ML estimates:

ML-r2SCAN+rVV10 gives HfSe₃ in bilayer form (remark: this method failed a lab check) an energy per unit area required to separate the layers of 0.34 J m⁻².
ML-r2SCAN+rVV10 predicts that HfSiS in bilayer form (remark: this method failed a lab check) has an energy per unit area required to separate the layers of 0.44 J m⁻².
ML-r2SCAN+rVV10 predicts that bilayer CaHBr (remark: this method failed a lab check) has an energy per unit area required to separate the layers of 0.28 J m⁻².
ML-r2SCAN+rVV10 gives FeTeO₃ in bilayer form (remark: this method failed a lab check) an energy per unit area required to separate the layers of 0.45 J m⁻².
ML-r2SCAN+rVV10 gives Nb₃Cl₈ in bilayer form (remark: this method failed a lab check) an energy per unit area required to separate the layers of 0.23 J m⁻².
ML-r2SCAN+rVV10 predicts that Ag₂Se in bilayer form (remark: this method failed a lab check) has an energy per unit area required to separate the layers of 0.37 J m⁻².
ML-r2SCAN+rVV10 gives CrSiTe₃ in bilayer form (remark: this method failed a lab check) an energy per unit area required to separate the layers of 0.27 J m⁻².
ML-r2SCAN+rVV10 gives WZn₂Te₄ in bilayer form (remark: this method failed a lab check) an energy per unit area required to separate the layers of 0.31 J m⁻².